Estimates for ideal, clean interfaces

crystal  functional  remark  separation work [J/m2]
tetragonal NbP(001)/WC-type ZrTe(11-20) interface  ML-estimated r2SCAN+rVV10  -  2.86
C49 ZrSi2(010)/cubic Cu3Au(111) interface  ML-estimated r2SCAN+rVV10  -  3.02
orthorhombic Nb2B3(111)/cubic MgPd(111) interface  ML-estimated r2SCAN+rVV10  -  2.89
P21/c MoO2(010) on Pm-3m ScRh3(111)  ML-estimated r2SCAN+rVV10  -  2.85
Fd-3m LaPt2(111) on R-3m Sb2Te3(0001)  ML-estimated r2SCAN+rVV10  this method failed a lab check: work of separation  1.55
β-W(110)/monoclinic TiS3(001) interface  ML-estimated r2SCAN+rVV10  this method failed a lab check: work of separation  3.77
P63/mmc Ti2GaC(0001) on Immm V3B4(001)  ML-estimated r2SCAN+rVV10  -  4.49
rhombohedral LaCuO3(11-20)/antifluorite K2S(110) interface  ML-estimated r2SCAN+rVV10  this method failed a lab check: work of separation  1.23
Pnma IrSi(101) on I41/a SrZnF4(101)  ML-estimated r2SCAN+rVV10  this method failed a lab check: work of separation  1.35
α-Al(111)/rhombohedral NaNO3(10-11) interface  ML-estimated r2SCAN+rVV10  this method failed a lab check: work of separation  0.36
Fm-3m YP(100) on I4/mmm OsAl2(110)  ML-estimated r2SCAN+rVV10  this method failed a lab check: work of separation  1.96
tetragonal W2B(001)/tetragonal BaTe2(101) interface  ML-estimated r2SCAN+rVV10  this method failed a lab check: work of separation  2.61